## MoO(P₂O₇) (P2₁/c, #14)
ML-DFT (r2SCAN) results
electronic permittivity by r2SCAN: 3.23

## ZnAsO(SeO₃)₂ (P2₁/c, #14)
ML-r²SCAN+U and HSE06 results
electronic permittivity: 3.33

## RaVSi₃S₉ (P3̄m1, #164)
ML-DFT (r2SCAN) results
electronic permittivity by r2SCAN: 6.27

## OsAs₂ (Pnnm, #58)
ML-hybrid DFT (HSE06) results
electronic permittivity: 15.6

## aluminium orthovanadate (AlVO₄) (R3c, #161)
ML-DFT (r2SCAN) results
electronic permittivity: 3.04

## GeAs₂O₄ (P2₁/c, #14)
ML-HSE06+D3 results
electronic permittivity: 3.68

## Mg3Ga12As14 (P3m1)
ML-DFT (r2SCAN) results
electronic permittivity: 11.1

## MnGa₂TeS₃ (P1, #1)
ML-hybrid DFT (HSE06) results
electronic permittivity: 5.89